Learned estimates of DFT results for known or invented materials (not first-principles results):

Task: estimate the ML-r²SCAN+rVV10 result for TiO2(001) (brookite structure) with a Cu3Au(111) overlayer (remark: this method failed a lab check).
Answer: interfacial work of separation 0.90 J/m2

Task: estimate the ML-r²SCAN result for tetragonal Be4GeC3N8 (No. 122).
Answer: r2SCAN electronic dielectric constant 4.11

Q: What does ML-r²SCAN give for trigonal Y18V3Ga7Ge10 (No. 143)?
A: The estimated band-gap energy is 0.00 eV.

Task: estimate the ML-PBEsol result for orthorhombic TiZr4N6 (No. 63).
Answer: shear modulus G 132 GPa

Task: estimate the ML-HSE06 with spin–orbit coupling result for In0.0625Al0.9375Sb/Hg0.0625Cd0.9375Se on InAs(001) (remark: this method failed a lab check).
Answer: valence-band edge of In0.0625Al0.9375Sb above that of Hg0.0625Cd0.9375Se 1.13 eV

Q: What does ML-r²SCAN+rVV10 give for orthorhombic InAsSe3 (No. 62)?
A: The effective hole mass is 1.07 mₑ.

Task: estimate the ML-HSE06 result for monoclinic Ca2Mg2P3 (No. 12).
Answer: electronic part of the relative permittivity (εel) 7.36

Q: What does ML-r²SCAN with HSE06 band edges give for the V_Nb defect in monoclinic Ba2NbN3 (No. 15) (remark: further charges may be stable)?
A: The (0/1+) donor level above the valence band is 1.74 eV.

Task: estimate the ML-r²SCAN+rVV10 result for tetragonal Sc7AlIr8O32 (No. 141).
Answer: bulk elastic modulus 207 GPa

Q: What does ML-HSE06 give for a (1 0 1)-oriented surface of orthorhombic Mg3InPCl6F6 (No. 71) (from the bulk band edges)?
A: The VBM depth below vacuum is 7.47 eV.

Q: What does ML-r²SCAN give for a (1 1 3)-oriented surface of orthorhombic Gd7YTe8F8 (No. 59)?
A: The surface energy γ is 0.51 J/m2.

Task: estimate the ML-r²SCAN result for a (0 0 1)-oriented surface of tetragonal Zr8Ru2N5 (No. 129).
Answer: surface energy γ 1.36 J/m2

Task: estimate the ML-r²SCAN result for orthorhombic OsAl2 (No. 70).
Answer: bulk elastic modulus 207 GPa

Task: estimate the ML-r²SCAN+U and HSE06 result for BaVSi2O7 (Cmcm).
Answer: electronic part of the relative permittivity (εel) 2.97

Q: What does ML-r²SCAN with HSE06's shift give for amorphous Ti30Sb20Se50 (remark: a learned potential made the glass; this method failed a lab check)?
A: The estimated optical gap E_opt from Tauc extrapolation is 1.49 eV.

Q: What does ML-r²SCAN give for a (1 0 -2)-oriented surface of monoclinic CaF2 (No. 3)?
A: The surface energy γ is 0.59 J/m2.

Task: estimate the ML-r²SCAN result for dilute-limit Al incorporation in cubic Ga (No. 225).
Answer: impurity solution energy relative to its pure element 0.20 eV

Task: estimate the ML-r²SCAN+rVV10 with HSE06 band edges result for P21/m Pt6Si5(001) on P-1 CaGe2O5(10-1) (remark: this method failed a lab check).
Answer: n-type Schottky barrier 1.28 eV

Q: What does ML-r²SCAN give for Sr8Al4In3Ag12Ge9Pt12 (R-3m)?
A: The bulk elastic modulus is 90 GPa.

Task: estimate the ML-r²SCAN+rVV10 result for single-layer ZrS2 contacted by Ir(100).
Answer: Wad (unrelaxed) 2.34 J/m2

Task: estimate the ML-r²SCAN result for rhombohedral FrGa(SO4)2 (No. 148).
Answer: effective hole mass 6.3 mₑ

Q: What does ML-r²SCAN give for Zr3Co4Be7B (Fm-3m)?
A: The bulk elastic modulus is 155 GPa.

Q: What does ML-HSE06 on a learned potential's paths give for Zn migration by the vacancy mechanism in Zn3Ta6O11 (P-3m1) (charge: 2, path: the easiest)?
A: The diffusion barrier is 0.91 eV.

Q: What does ML-HSE06 give for rhombohedral Ca2AlCoSn2O9 (No. 146)?
A: The electronic part of the relative permittivity (εel) is 3.83.

Task: estimate the ML-HSEsol result for Tl2TeBr4 (I4/mmm).
Answer: low-frequency dielectric constant 20.9

Q: What does ML-r²SCAN+rVV10 with HSE06 band edges give for Pmmn CrSBr(001) on P3121 GeO2(10-10)?
A: The valence-band edge of CrSBr above that of GeO2 is 2.58 eV.

Task: estimate the ML-r²SCAN with HSE06 band edges result for Cl on O's site in CaS3O10 (P21/c) (remark: further charges may be stable).
Answer: (0/1+) donor level above the valence band 3.16 eV

Task: estimate the ML-r²SCAN+D3 result for amorphous Ge8Ga13Si10Se49S20 (remark: a learned potential made the glass).
Answer: estimated bandgap energy with band tails omitted 1.83 eV

Q: What does ML-r²SCAN give for triclinic BiScTa2O8 (No. 2)?
A: The shear modulus G is 75 GPa.

Task: estimate the ML-r²SCAN result for monoclinic ZnIn3Sn (No. 11).
Answer: estimated band-gap energy 0.00 eV

Q: What does ML-r²SCAN give for triclinic Si24Se47S (No. 1) (remark: without LO-TO splitting)?
A: The highest-frequency Γ mode without LO–TO splitting is 540 cm-1.

Q: What does ML-r²SCAN+U give for a (11-20)-oriented surface of rhombohedral Ba4Ta2WO12 (No. 160)?
A: The surface energy γ is 1.04 J/m2.